Learned estimates of DFT results for possibly hypothetical materials

Task: estimate the ML-DFT-r2SCAN result for ZnSe(001) covered by PdSb.
Answer: γ_int 0.90 J/m^2

Q: What does ML-r2SCAN+rVV10 give for C8H8Cl2O4S (#2)?
A: The estimated bandgap energy is 3.56 eV.

Task: estimate the ML-r2SCAN+D3 result for amorphous As33Sb19Si9Te39 (remark: a learned potential made the glass).
Answer: estimated band gap (tail states excluded) 1.10 eV

Task: estimate the ML-r2SCAN with HSE06 band edges result for a Si dopant on an As site in AlBeAsTe (#160) (growth conditions most conducive to defect formation) (remark: further charges may be stable).
Answer: energy of defect formation with the Fermi level at the gap centre 0.60 eV

Q: What does ML-DFT-r2SCAN give for amorphous Zr56B22Ga22 (remark: a learned potential made the glass)?
A: The formation energy is -0.37 eV per atom.

Task: estimate the ML-r2SCAN with hybrid band edges result for amorphous Al0.9Hf0.1O1.55 on top of monolayer WSe2 (remark: a learned potential made the glass; this method failed a lab check).
Answer: conduction band offset E_c(insulator) − E_c(semiconductor) 1.43 eV

Task: estimate the ML-DFT-r2SCAN result for BaZrNi4B4 (P4/mmm).
Answer: intraband plasma frequency 3.85 eV

Q: What does ML-DFT-r2SCAN give for Nb on InAs(110)?
A: The γ_int is 0.04 J/m^2.

Q: What does ML-r2SCAN+rVV10 with HSE06 band edges give for an I-43d Bi4Ge3O12(100)/I4/mmm Sr4As2O(001) heterostructure?
A: The valence band offset E_v(film) − E_v(substrate) is -2.77 eV.

Task: estimate the ML-DFT-r2SCAN result for an Ir3V gate electrode on amorphous SiO2 (remark: a learned potential made the glass).
Answer: work of adhesion W_ad for rigid separation 0.89 J/m^2

Task: estimate the ML-r2SCAN+rVV10 result for Pd(AsO3)2 (P-3).
Answer: shear modulus 65 GPa

Task: estimate the ML-DFT-r2SCAN result for Mo4Si (#49).
Answer: shear modulus 122 GPa

Task: estimate the ML-DFT-r2SCAN result for a ScTi gate electrode on amorphous HfO2 (remark: a learned potential made the glass).
Answer: work of adhesion W_ad for rigid separation 4.27 J/m^2

Task: estimate the ML-DFT-HSE06 result for antisite As on the Si sublattice in zinc silicon diarsenide (ZnSiAs2) (#122) (remark: further charges may be stable).
Answer: (+1/0) donor level above the valence band 1.11 eV

Q: What does ML-r2SCAN+rVV10 give for a film of P3_121 BeF2(10-11) on P4_2/mnm SnO2(110) (remark: this method failed a lab check)?
A: The work of separation per unit area is 1.29 J/m^2.

Q: What does ML-DFT-HSE06 give for a (10-12)-oriented surface of lutetium scandium oxide (LuScO3) (#194) (from the bulk band edges)?
A: The ionization potential (IP) is 7.04 eV.